compound; space group; system; theory; remark; result
Rb2ZnCr4O14·2H2O; P-1; -; ML-r²SCAN; -; ε(0) 6.20
glassy Nb0.82Mg0.18O2.23; -; -; ML-r²SCAN; a learned potential made the glass; static relative permittivity 21.3
C9H9N5O3; Cc; -; ML-r2SCAN+rVV10; -; average lattice thermal conductivity κL at 300 K without isotope scattering (Boltzmann transport equation, r2SCAN) 1.37 W/(m K)
tetragonal Ga2S; I41/amd, tetragonal; -; ML-r2SCAN+rVV10; -; estimated bandgap energy 0.00 eV
BaPb2Hf2S7; Ibam; N on S's site, in the growth that favours it most; ML-r2SCAN with HSE06 band edges; further charges may be stable; defect formation energy E^f for a mid-gap Fermi level 1.74 eV
triclinic Cs8K8Pb15PdCl48; P1, triclinic; -; ML-r2SCAN+rVV10; -; B0 20.5 GPa
amorphous Al37As36Sr27 oxide; -; -; ML-r²SCAN; a learned potential made the glass; ΔE_form -2.77 eV/atom
orthorhombic NiZr2S4; Pnma, orthorhombic; Nb incorporated on the Zr sublattice (Nb_Zr); ML-r2SCAN+rVV10 with HSE06 band edges; further charges may be stable; transition level ε(0/-1) measured from the VBM 0.97 eV
orthorhombic Cu3VSe2S2; Cmm2, orthorhombic; temperature: 300 K; ML-r²SCAN; -; κL (isotopically pure) 8.5 W/(m K)
glassy S0.81Se0.19; -; -; ML-r2SCAN+rVV10; a learned potential made the glass; mass density ρm 2.45 g/cm3
monoclinic CsMn4O8; C2/m, monoclinic; -; ML-r2SCAN+U; -; hole effective mass mh* 2.62 m_e
glassy yttrium barium lanthanum oxynitride (Ba/(Y+Ba+La) = 0.24, La/(Y+Ba+La) = 0.18, N/(N+O) = 0.38); -; -; ML-r2SCAN with HSE06's shift; "a learned potential made the glass; this method failed a lab check"; estimated Tauc gap 2.74 eV
monoclinic Y3AsO5(OH)3; P21/m, monoclinic; -; ML-r2SCAN+U and HSE06; -; high-frequency dielectric constant 3.37
monoclinic Y4Cr2WN10; Cc, monoclinic; -; ML-r²SCAN; -; estimated bandgap energy 1.31 eV
(010) orthorhombic Sm3GaTe2 surface; Fddd, orthorhombic; -; ML-r2SCAN+rVV10; -; work function 3.64 eV
TaN(110) contact to monolayer Bi2Se3; -; -; ML-r2SCAN+rVV10 with HSE06 band edges; this method failed a lab check; Schottky barrier to the conduction band -0.52 eV
(11-20) rhombohedral CuCr4VS8 surface; R3m, rhombohedral; -; ML-r2SCAN+rVV10; -; work function 5.48 eV
(110) orthorhombic Gd2Al surface; Pnma, orthorhombic; -; ML-r²SCAN; -; surface energy 1.11 J/m^2
Dy3CoGaS7; P63; -; ML-r²SCAN; -; electron effective mass 7.9 m_e
ScAlSe3; Pnma; (103) surface; ML-r2SCAN+rVV10; -; surface energy 0.51 J/m^2
ZrOs on Si(111); -; -; ML-r²SCAN; -; interface energy E_int 0.60 J/m^2
Sn(100) contact to monolayer HfSe2; -; -; ML-r2SCAN+rVV10; -; unrelaxed separation energy per unit area 0.40 J/m^2
GaAs1−xPx (x = 0.1875)/AlxGa1−xAs (x = 0.375) grown on AlP0.6875Sb0.3125(001); -; -; ML-HSE06+SOC; this method failed a lab check; valence-band offset (GaAs0.8125P0.1875 minus Al0.375Ga0.625As) 0.18 eV
tetragonal SrCa2SnTe4; I4/mmm, tetragonal; -; ML-r2SCAN+rVV10; -; electron effective mass 0.194 m_e